Estimated by a model fitted to DFT

[ML-predicted HSE06] monoclinic HfO2 (P21/c), Ni atom at an interstitial site beside a Mn atom occupying a Hf site (remark: shallow levels aren't counted): E_C − ε(+4/+3) = 5.41 eV